Estimates for ideal, clean interfaces

Formula & Theory & W$_{sep}$ [J/m2] \\
\hline
I-42d MgSiAs2(101) on F-43m ZnSe(110) & ML-predicted r²SCAN+rVV10 & 0.7 \\